{"compound": "BaRu3P2", "space_group": "C2/m", "method": "ML-r2SCAN meta-GGA", "plasma frequency [eV]": 2.73}
{"compound": "Mg8Ni9Ir4", "space_group": "P2_1", "method": "ML-r2SCAN meta-GGA", "plasma frequency [eV]": 2.41}
{"compound": "VNi6Ga2", "space_group": "P-62m", "method": "ML-r2SCAN meta-GGA", "plasma frequency [eV]": 2.75}
{"compound": "Ag3Au3In", "space_group": "R3", "method": "ML-r2SCAN meta-GGA", "plasma frequency [eV]": 6.89}
{"compound": "SrAu3Sb", "space_group": "Cmcm", "method": "ML-r2SCAN meta-GGA", "plasma frequency [eV]": 3.77}
{"compound": "Ti2P2Ir2Ru2RhO8", "space_group": "R3m", "method": "ML-r2SCAN meta-GGA", "plasma frequency [eV]": 2.83}
{"compound": "La12IrAg5", "space_group": "Immm", "method": "ML-r2SCAN meta-GGA", "plasma frequency [eV]": 1.87}
{"compound": "YMgRh4Al2", "space_group": "P63/mmc", "method": "ML-r2SCAN meta-GGA", "plasma frequency [eV]": 4.06}